Q: What does ML-r2SCAN+rVV10 with HSE06 band edges give for the point defect Cl_S in HfP₂S₆ in Fdd2 (remark: further charges may be stable)?
A: The transition level above valence band (0/-1) is 1.79 eV.

Task: estimate the ML-r2SCAN with HSE06 band edges result for the point defect Hᵢ in Mg₂Mo₃O₈ in P6₃mc (remark: further charges may be stable).
Answer: transition level above valence band (0/-1) 2.71 eV

Task: estimate the ML-hybrid DFT (HSE06) result for the point defect Geᵢ in Ca₅Ge₂N₆ in C2/c (remark: further charges may be stable).
Answer: transition level above valence band (0/-1) 2.28 eV

Q: What does ML-DD-RSH-CAM give for the point defect Va_Se in MgMnSe₂ in R3m (remark: further charges may be stable)?
A: The transition level above valence band (0/-1) is 3.62 eV.

Task: estimate the ML-DD-RSH-CAM result for H vacancy in AgC3Ti2H6S in P-1 (remark: further charges may be stable).
Answer: transition level above valence band (0/-1) 2.30 eV

Q: What does ML-DD-RSH-CAM give for the point defect Ni_V in YAl₃V₃NO₁₆ in P3₁21 (remark: further charges may be stable)?
A: The transition level above valence band (0/-1) is 3.10 eV.

Task: estimate the ML-r2SCAN with HSE06 band edges result for the point defect Va_Br in TlSrO₂Br in P2₁/m (remark: further charges may be stable).
Answer: transition level above valence band (0/-1) 2.79 eV

Q: What does ML-hybrid DFT (HSE06) give for the point defect N_S in SrGaAlS₄ in P4/nbm (remark: further charges may be stable)?
A: The transition level above valence band (0/-1) is 1.42 eV.

Task: estimate the ML-DD-RSH-CAM result for the point defect Hᵢ in Sr₃W₂O₉ in C2/c (remark: further charges may be stable).
Answer: transition level above valence band (0/-1) 5.14 eV

Task: estimate the ML-hybrid DFT (HSE06) result for the point defect Ni_W in WSe₂ in P6₃/mmc (remark: further charges may be stable).
Answer: transition level above valence band (0/-1) 0.75 eV

Q: What does ML-hybrid DFT (HSE06) give for the point defect Li_Ca in CaSiAs₂ in I4̄2d (remark: further charges may be stable)?
A: The transition level above valence band (0/-1) is 0.00 eV.

Q: What does ML-hybrid DFT (HSE06) give for Cr on Be's site in MgZn2BeO4 in Pmn21 (remark: further charges may be stable)?
A: The transition level above valence band (0/-1) is 4.36 eV.

Task: estimate the ML-hybrid DFT (HSE06) result for the point defect P_S in ZnAlAsS in R3m (remark: further charges may be stable).
Answer: transition level above valence band (0/-1) 0.08 eV

Task: estimate the ML-r2SCAN+rVV10 with HSE06 band edges result for the point defect Sb_C in C₁₅H₁₉NO₃ in P2₁ (remark: further charges may be stable).
Answer: transition level above valence band (0/-1) 3.00 eV

Q: What does ML-r2SCAN+rVV10 with HSE06 band edges give for the point defect Sb_Se in Rb₃GePSe₇ in P1̄ (remark: further charges may be stable)?
A: The transition level above valence band (0/-1) is 1.44 eV.

Task: estimate the ML-hybrid DFT (HSE06) result for the point defect Sr_Ag in SrCaAl₂Ag₂F₁₂ in P3̄1c (remark: further charges may be stable).
Answer: transition level above valence band (0/-1) 4.74 eV

Q: What does ML-hybrid DFT (HSE06) give for the point defect Nb_Mo in WMoS₄ in P6̄m2 (remark: further charges may be stable)?
A: The transition level above valence band (0/-1) is 0.09 eV.

Task: estimate the ML-r2SCAN with HSE06 band edges result for the point defect Li_Zn in BaZnP₂O₇ in P1̄ (remark: further charges may be stable).
Answer: transition level above valence band (0/-1) 1.63 eV

Q: What does ML-r2SCAN with HSE06 band edges give for the point defect Al_Si in wadeite-type Rb₂ZrSi₃O₉ (remark: further charges may be stable)?
A: The transition level above valence band (0/-1) is 1.79 eV.

Q: What does ML-r2SCAN with HSE06 band edges give for Pm on Ge's site in GeF2 in P42/mnm (remark: further charges may be stable; 4f levels left out)?
A: The transition level above valence band (0/-1) is 3.25 eV.

Q: What does ML-hybrid DFT (HSE06) give for the point defect N_O in CuRhO₂ in R3̄m (remark: further charges may be stable)?
A: The transition level above valence band (0/-1) is 0.84 eV.

Task: estimate the ML-hybrid DFT (HSE06) result for the point defect Br_O in Rb₂Li₂ThO₄ in C2/m (remark: further charges may be stable).
Answer: transition level above valence band (0/-1) 4.90 eV

Q: What does ML-hybrid DFT (HSE06) give for the point defect Sbᵢ in Sb₂O₂Se in I4/mmm (remark: further charges may be stable)?
A: The transition level above valence band (0/-1) is 0.57 eV.

Q: What does ML-hybrid DFT (HSE06) give for the point defect Nb_Hf in HfF₄ in P2₁/c (remark: further charges may be stable)?
A: The transition level above valence band (0/-1) is 7.53 eV.